| Compound | Space group | Case | Theory | Remark | Result |
|---|---|---|---|---|---|
| Ru | P6_3/mmc | In at infinite dilution | ML-r2SCAN | - | enthalpy of dissolution of the solute from its elemental form 1.2 eV |
| Sr2LaZnNi2Mo2O12 (10-11) surface | P3 | - | ML-RPBE | - | H adsorption energy (RPBE) -0.4 eV |
| In4Te3 | R-3m | - | ML-r2SCAN+rVV10 | - | α_V/3 at room temperature 18 ppm/°C |
| Ca2SnO4(101)/GdScO3(100) interface | - | - | ML-r2SCAN+rVV10 with HSE06 band edges | 4f levels left out | valence-band edge of Ca2SnO4 above that of GdScO3 -0.1 eV |
| Ni33Bi25Zr23Y19 glass (at.%) | - | - | ML-r2SCAN | a learned potential made the glass | energy of formation ΔE_f -0.3 eV atom⁻¹ |
| AcSe | R-3m | - | ML-r2SCAN+D4 | - | G-modulus 28 GPa |
| β-Al0.75In0.25GaO3/β-Al1.5In0.25Ga0.25O3 on β-Al0.75In0.5Ga0.75O3(−201) | - | - | an ML model of a dielectric-dependent hybrid with spin–orbit coupling | this method failed a lab check | conduction-band edge of β-Al1.5In0.25Ga0.25O3 above that of β-Al0.75In0.25GaO3 0.4 eV |
| Pd2BiNi2P | Pca2_1 | - | ML-r2SCAN | - | G-modulus 37 GPa |
| P63/mmc La(0001) on F-43m ZnS(110) | - | - | ML-r2SCAN+rVV10 | this method failed a lab check | interface separation energy 2.0 J/m² |
| amorphous ScNdO3/InGaAs2 gate stack | - | - | ML-r2SCAN with hybrid band edges | a learned potential made the glass; this method failed a lab check; 4f levels left out | conduction band discontinuity (ScNdO3 relative to InGaAs2) 2.7 eV |
| BaLaGe2 (001) surface | Pmmn | - | ML-r2SCAN | - | work function 1.8 eV |
| KAs4O6F | P6/mmm | at 300 K | ML-r2SCAN+rVV10 | - | phonon thermal conductivity of the isotopically pure crystal 2.2 W m⁻¹ K⁻¹ |
| Na2SrU2O7 | I4/mmm | - | ML-r2SCAN+U | without LO-TO splitting | highest phonon wavenumber at q = 0 (without LO–TO splitting) 704 cm^-1 |
| WO(As2O7) | C2/m | interstitial H | ML-r2SCAN+rVV10 with HSE06 band edges | further charges may be stable | transition level ε(0/+) measured from the VBM 3.0 eV |
| Pd(001)–YTaO4(−111) (M′-fergusonite structure) interface | - | - | ML-r2SCAN+rVV10 with HSE06 band edges | - | n-type SBH 2.4 eV |
| La2SiO5(10-1) with a ZrTe2(0001) overlayer | - | - | ML-r2SCAN+rVV10 with HSE06 band edges | this method failed a lab check | n-type SBH 4.3 eV |
| ZnV2O6 | C2/m | iodine-on-oxygen substitution | ML-HSE06 | further charges may be stable | transition level ε(0/+) measured from the VBM 2.3 eV |
| RuO2 contact on 4H-SiC(000-1) | - | - | ML-r2SCAN | - | interfacial energy per unit area (γ_int) -3.5 J/m² |
| TlF3(010) with an AuSn4(010) overlayer | - | - | ML-r2SCAN+rVV10 with HSE06 band edges | this method failed a lab check | n-type SBH -0.6 eV |
| AlSb0.375As0.625/In0.625Al0.375As0.1875P0.8125 heterojunction on a (110) GaAs substrate | - | - | ML-HSE06 with spin–orbit coupling | this method failed a lab check | valence-band edge of AlAs0.625Sb0.375 above that of In0.625Al0.375As0.1875P0.8125 0.6 eV |
| NaGd3CoO6 | R-3c | - | ML-HSE06 | - | predicted band-gap energy 4.1 eV |
| amorphous SiO2–Sc2O3 (71.8 mol% SiO2, 28.2 mol% Sc2O3) | - | - | an ML model of a learned potential | - | density (d) 2.8 g/cc |
| Ag6Bi2O (10-1) surface | C2/c | - | ML-r2SCAN+rVV10 | - | surface energy σ 0.8 J/m² |
| amorphous Ge33As11Te41Se15 (at.%) | - | - | ML-r2SCAN+D3 | a learned potential made the glass | predicted bandgap without tail states 1.1 eV |
| amorphous GeO2–ZrO2–Ta2O5 (55.2 mol% GeO2, 34.3 mol% ZrO2, 10.5 mol% Ta2O5) | - | - | ML-r2SCAN | a learned potential made the glass | dielectric constant κ (static) 12 |
| Th6Nb3C2N7 (20-25) surface | R-3m | - | ML-r2SCAN | - | work function 2.6 eV |
| Ca4VAs3Se4O24 | Pc | - | ML-HSE06 | - | optical dielectric constant 2.9 |
| Ba2CaO3 (0001) surface | P-3m1 | - | ML-r2SCAN | - | IP 2.7 eV |
| Ta2SeS2 | R-3m | - | ML-r2SCAN+rVV10 | - | ħω_p 3.3 eV |
| HfNi2Al4 | P2_1/m | - | ML-r2SCAN | - | bulk modulus B_0 136 GPa |
| CuSbTeS | Pnma | gadolinium-on-copper substitution | ML-HSE06 | further charges may be stable; 4f levels left out | transition level ε(0/+) measured from the VBM 1.0 eV |
| ScAg4 contact on Cd2SeTe(001) | - | - | ML-r2SCAN with HSE06 band edges | this method failed a lab check | n-type SBH -0.2 eV |